A machine-learned model estimated all of the following values to approximate the stated functional; they are not calculations or measurements. Some random noise has been added.

In the case of Sr on Si's site next to interstitial Cr in zinc-blende SiGe (F-43m, an ordered alloy), the Eb for neutral defects (positive means attraction) from ML-HSE is 2.2 eV.
For a B–C defect pair (B_Si–C_Ge) in zinc-blende SiGe (ordered mixed crystal), the ML-HSE E_bind (neutral pair from neutral constituents, > 0 is attractive) is -0.6 eV.
In ML-HSE, the binding energy (positive if they attract) (between neutral defects) associated with Al_Si-Cu_i in zinc blende SiGe (ordered alloy phase) is 1.49 eV.
For reference, the ML-HSE binding energy (positive if they attract) (between neutral defects) for a defect pair of a copper atom occupying a silicon lattice site and a ruthenium atom occupying a silicon lattice site in zinc blende Si<sub>0.5</sub>Ge<sub>0.5</sub> (an ordered alloy) is about 0.6 eV.
Going by ML-HSE, the total complex binding energy (summed formation energies of the neutral constituents minus that of the neutral cluster) for the C2Al2V complex in Si should be 2.3 eV.
The short answer is that the ML-HSE binding energy (positive if they attract) (between neutral defects) for substitutional zinc on the germanium site paired with substitutional magnesium on the germanium site in zinc-blende SiGe (long-range-ordered alloy) is 0.97 eV.
Note that the ML-HSE interstitial trapping energy for a vacancy decorated with three Sb on adjacent substitutional sites in Si with the Nb_i defect attached (remark: all defects neutral) is 1.9 eV.
For reference, the ML-HSE pair binding energy for neutral defects (> 0 is attractive) for a defect pair of the Hf interstitial and the Co interstitial in Si is 1.4 eV.
As for a complex of one vacancy and one Te and one Bi on adjoining lattice sites in diamond cubic Si (Fd-3m) (remark: all defects neutral), the cumulative binding energy with ML-HSE comes out at 5.2 eV.
The ML-HSE value of the binding energy (positive if they attract) (between neutral defects) for the S-N pair (Sᵢ–N_Ge) in diamond-cubic germanium is 2.00 eV.
The capture energy (drop in energy on adding one neutral interstitial to the neutral cluster) that ML-HSE assigns to Ge containing the Pt_i defect attached to a vacancy whose nearest neighbours include one Te is about 3.3 eV.
The ML-HSE number for the E_b (neutral pair from neutral constituents, positive if bound) of Mg on Si's site next to interstitial Zn in zinc-blende SiGe (F-43m, an ordered alloy) is 2.3 eV.
The ML-HSE data give the binding energy (positive if they attract) (between neutral defects) for the C_Ge-Na_i associate in zinc-blende Si0.5Ge0.5 (compositionally ordered alloy) as -0.13 eV.
Note that the ML-HSE interstitial binding energy (relative to the existing neutral cluster and a distant neutral interstitial, positive if bound) for a single Cu interstitial attached to a monovacancy with four Te substituted in its first shell in diamond cubic Si (Fd-3m) is about 1.0 eV.
If ML-HSE is used for a vanadium-on-Ge substitution paired with a W-on-Si substitution in zincblende Si$_{0.5}$Ge$_{0.5}$ (an ordered alloy), the resulting E$_{bind}$ (positive means attraction) for neutral defects is 2.3 eV.
